Predictions of a model fitted to DFT for possibly hypothetical materials.

We ran ML-r²SCAN on AgGe₂Zr [P4/nmm, no. 129] and found that its Poisson's coefficient ν is 0.267.

When Cl_S in Co₃InS₂Sn [R3̄m, no. 166] is calculated with ML-r²SCAN with HSE06 band edges (remark: further charges may be stable), the (+/0) donor level below the conduction band is 0.13 eV.